Task: estimate the ML-r²SCAN+U and HSE06 result for cubic Ni4TiGeO8 in F-43m.
Answer: total infrared intensity 9956 km/mol

Task: estimate the ML-r²SCAN+U and HSE06 result for monoclinic strontium indium tungsten oxide Sr2InWO6 in P21.
Answer: total infrared intensity 9360 km/mol

Q: What does ML-r²SCAN+rVV10 and r²SCAN give for Rb6Hg3I8NCl in P21?
A: The total infrared intensity is 1659 km/mol.

Q: What does ML-DFT-r2SCAN give for Lu4Ge3O12 in P1?
A: The total infrared intensity is 13056 km/mol.

Q: What does ML-r²SCAN and HSE06 give for tetragonal magnesium silver fluoride MgAgF4 in I4/mcm?
A: The total infrared intensity is 1556 km/mol.

Q: What does ML-DFT-r2SCAN give for monoclinic palladium tin oxide Pd3SnO8 in P2?
A: The total infrared intensity is 7183 km/mol.

Q: What does ML-r²SCAN and HSE06 give for MnRuF6 in P3?
A: The total infrared intensity is 2534 km/mol.

Task: estimate the ML-DFT-r2SCAN result for monoclinic Al2SOF2 in Cc.
Answer: total infrared intensity 3291 km/mol

Q: What does ML-DFT-r2SCAN give for hexagonal calcium aluminum phosphide Ca3Al2P4 in P63/mmc?
A: The total infrared intensity is 5750 km/mol.

Q: What does ML-r²SCAN+U and HSE06 give for Ba2Tl6O13 in C2/m?
A: The total infrared intensity is 13498 km/mol.

Task: estimate the ML-r²SCAN+rVV10 and r²SCAN result for monoclinic KGaSiS4 in P21.
Answer: total infrared intensity 2105 km/mol

Task: estimate the ML-DFT-r2SCAN result for InCeO3 in P-31m.
Answer: total infrared intensity 4299 km/mol